Machine-learning estimates, not calculations

{"formula": "cubic ScSb(100) grown on D019 Ti3Al(0001)", "xc": "estimated r²SCAN+rVV10", "work of separation [J/m²]": 2.44}
{"formula": "Ir(001) on Hf-ended HfB2(0001) (aluminium diboride structure)", "xc": "estimated r²SCAN+rVV10", "remark": "this method has passed no lab check, and failed one on pairs that react", "work of separation [J/m²]": 7.08}
{"formula": "Fm-3m PaN(100) on P2/c ScNbO4(010)", "xc": "estimated r²SCAN+rVV10", "remark": "this method failed a lab check: work of separation", "work of separation [J/m²]": 2.14}
{"formula": "B2 YbIn(100) grown on rhombohedral Ge4As2Te7(0001)", "xc": "estimated r²SCAN+rVV10", "remark": "this method failed a lab check: work of separation", "work of separation [J/m²]": 1.65}
{"formula": "cementite-type Cr3C(010) grown on monoclinic TaAs2(20-1)", "xc": "estimated r²SCAN+rVV10", "work of separation [J/m²]": 4.18}
{"formula": "monoclinic Ag2SiS3(001) grown on orthorhombic InI(010)", "xc": "estimated r²SCAN+rVV10", "work of separation [J/m²]": 0.41}
{"formula": "tetragonal TiAl3(112) grown on rhombohedral SnSb2Te4(0001)", "xc": "estimated r²SCAN+rVV10", "remark": "this method failed a lab check: work of separation", "work of separation [J/m²]": 1.02}
{"formula": "tetragonal CuAl2(101) grown on tetragonal YSi2(001)", "xc": "estimated r²SCAN+rVV10", "work of separation [J/m²]": 2.36}
{"formula": "cubic ZrMo2(111) grown on rhombohedral Ni3C(10-14)", "xc": "estimated r²SCAN+rVV10", "work of separation [J/m²]": 5.04}
{"formula": "cubic Pd3Sn(111) grown on cubic PrB6(111)", "xc": "estimated r²SCAN+rVV10", "work of separation [J/m²]": 2.41}
{"formula": "cubic Si(111) grown on cubic GaP(111)B", "xc": "estimated r²SCAN+rVV10", "work of separation [J/m²]": 2.26}
{"formula": "P42/mnm TaO2(100) on P3121 AlAsO4(0001)", "xc": "estimated r²SCAN+rVV10", "remark": "this method failed a lab check: work of separation", "work of separation [J/m²]": 1.64}
{"formula": "B2 NdZn(100) grown on monoclinic NdS2(010)", "xc": "estimated r²SCAN+rVV10", "remark": "this method failed a lab check: work of separation", "work of separation [J/m²]": 2.37}
{"formula": "Ag(001)/Sc-ended ScB2(11−21)", "xc": "estimated r²SCAN+rVV10", "remark": "this method has passed no lab check, and failed one on pairs that react", "work of separation [J/m²]": 1.84}
{"formula": "cubic NaCl(100) grown on layered perovskite Ca3Ti2O7(100)", "xc": "estimated r²SCAN+rVV10", "work of separation [J/m²]": 0.96}
{"formula": "rock-salt NbN(100) grown on cubic YH2(111)", "xc": "estimated r²SCAN+rVV10", "work of separation [J/m²]": 1.94}